Estimated by a model fitted to DFT

Substitutional nitrogen on the oxygen sublattice next to a nitrogen atom at an interstitial site in monoclinic ZrO2 was studied in surrogate HSE06, where its binding energy (Fermi level at mid-gap) equals 1.24 eV.
Within estimated HSE06, the W_Si substitutional defect and one Be atom in place of a host Si atom side by side in sinoite (Si2N2O) (remark: shallow levels aren't counted) is found to have a position of the -1/-2 level above the VBM of 4.43 eV.
Within surrogate HSE06, Cl substituting for C paired with a S atom occupying a C site in 3C-SiC in F-43m is found to have a stabilization energy of the pair in Cl_C(+2) + S_C(+2) → Cl_C–S_C(+4) of -1.71 eV.
Within ML-HSE06, K substituting for Mo adjacent to one Ta atom in place of a host Mo atom in 2H-MoS2 in P63/mmc is found to have a complex binding energy for total charge 0 of 0.67 eV.
I on O's site next to Ti on Al's site in α-Al2O3 was studied in estimated HSE06 (remark: shallow levels aren't counted), where its transition level for +3/+2 relative to the VBM equals 0.27 eV.
Fe on Ga's site next to interstitial Cr in hexagonal GaN was studied in surrogate HSE06 (remark: shallow levels aren't counted), where its transition level above valence band (+2/+1) equals 1.2 eV.
Within ML-predicted HSE06, the first-neighbour pair formed by one K atom in an interstitial position and an empty Mg lattice site in rock-salt MgO is found to have a binding energy (positive if they attract) (v_Mg(0) + K_i(+1) → v_Mg–K_i(+1)) of 1.49 eV.
The 1NN complex of the Cl_i defect with an extra Cl atom between lattice sites in C in Fd-3m was studied in ML-HSE06, where its binding energy associated with Cl_i(0) + Cl_i(+1) → Cl_i–Cl_i(+1) equals 1.85 eV.
A complex of La on the Ge site and Zr replacing a Ge atom in rutile GeO2 was studied in estimated HSE06 (remark: shallow levels aren't counted), where its transition level above valence band (+2/+1) equals 0 eV.
The Zr_La substitutional defect in the first coordination shell of Cd at a site normally held by La in rhombohedral LaAlO3 was studied in surrogate HSE06, where its neutral binding energy equals 4.5 eV.
Within ML-estimated r2SCAN, the Ge interstitial with charge +1 in Si in Fd-3m (diamond-cubic) is found to have a diffusion barrier of 0.88 eV.
Within estimated r²SCAN, diffusion of interstitial vanadium in ordered crystalline IGZO (triply positive) is found to have a migration barrier of 1.2 eV.
S_int [+2] in SiO2 (α-quartz) was studied in ML-predicted HSE06, where its energy barrier for diffusion (excluding formation) equals 0.94 eV.
Within ML-HSE06, Co migration by the interstitial mechanism in AlN in P63mc (wurtzite, charge +2) is found to have a migration barrier of 1.7 eV.
Within surrogate HSE06, W at a Ce site next to a Co interstitial in ceria (CeO2) is found to have a binding energy (attraction positive) for W_Ce(0) + Co_i(0) → W_Ce–Co_i(0) of 1.08 eV.
Niobium in place of one tungsten atom beside boron replacing a tungsten atom in 2H-WS2 was studied in ML-HSE06, where its binding energy (positive if they attract) (B_W(-2) + Nb_W(-1) → B_W–Nb_W(-3)) equals -0.92 eV.
Within surrogate HSE06, interstitial Fe atoms [+3] in Hf0.5Zr0.5O2 in hafnia's polar orthorhombic form, with Hf and Zr in alternate (001) planes is found to have an activation energy for migration of 2.45 eV.
As on N's site next to P on Si's site in β-Si3N4 was studied in ML-predicted HSE06, where its energy gain upon As_N(+1) + P_Si(+1) → As_N–P_Si(+2) equals -0.21 eV.
The interstitial Ge atom in charge state +1 in zinc-blende InP was studied in ML-predicted HSE06, where its migration enthalpy equals 1.08 eV.
Within ML-predicted HSE06, a nearest-neighbor pair of a hydrogen interstitial and beryllium substituting for gallium in ZB GaAs is found to have a binding energy in the neutral charge state of 2.09 eV.
C on Te's site next to interstitial N in sphalerite ZnTe was studied in ML-HSE06, where its association energy for C_Te(0) + N_i(+1) → C_Te–N_i(+1) equals 1.7 eV.
The -1 state of Y substituting Zn and migrating via a Zn vacancy in ZnO in P63mc (wurtzite) was studied in ML-r2SCAN, where its migration enthalpy equals 1.27 eV.
A complex of silver in place of one gallium atom and substitutional beryllium on the gallium sublattice in In0.5Ga0.5As, with In and Ga in alternate (001) planes (the real alloy is mostly random) was studied in estimated HSE06, where its binding energy of the pair in charge state -1 equals 0.08 eV.
Within ML-estimated HSE06, substitutional P on the O sublattice beside a Fe_La substitution in hexagonal La2O3 (remark: shallow levels aren't counted) is found to have a E_C − ε(+5/+4) of 3.43 eV.
The Te_O substitutional defect with a single Ba atom replacing Hf as its nearest neighbour in monoclinic HfO2 was studied in ML-predicted HSE06, where its pair binding energy (Ba_Hf(-2) + Te_O(0) → Ba_Hf–Te_O(-2)) equals 0.93 eV.
A nearest-neighbor pair of a V_O vacancy and Zr replacing a Sr atom in tetragonal SrTiO3 in I4/mcm was studied in ML-estimated HSE06 (remark: shallow levels aren't counted), where its +4/+2 transition level relative to the CBM (downward) equals 0.14 eV.
A nearest-neighbor pair of S on the Se site and a C_Se substitution in zinc-blende ZnSe was studied in ML-estimated HSE06 (remark: shallow levels aren't counted), where its E_C − ε(0/-1) equals 1.75 eV.
Sb migration by the interstitial mechanism in YOF in R-3m (rhombohedral, charge +5) was studied in ML-predicted r2SCAN, where its hopping barrier for long-range diffusion equals 3.03 eV.
Within ML-HSE06, the nearest-neighbour configuration of a single Sn atom replacing In and Te at a site normally held by O in cubic In2O3 is found to have an energy lowering upon pairing, Sn_In(+1) + Te_O(0) → Sn_In–Te_O(+1) of 0.07 eV.
Sb(Si) diffusing via V(Si) in NiSi2 in Fm-3m (fluorite-type) was studied in estimated r2SCAN, where its long-range migration barrier equals 1.72 eV.
A nearest-neighbor pair of interstitial nickel and interstitial iron in cassiterite (SnO2) was studied in ML-HSE06, where its energy lowering upon pairing, Fe_i(+3) + Ni_i(+2) → Fe_i–Ni_i(+5) equals -1.89 eV.
Within ML-HSE06, mobile interstitial Pd with charge 0 in YF3 (orthorhombic) is found to have a migration barrier of 0.78 eV.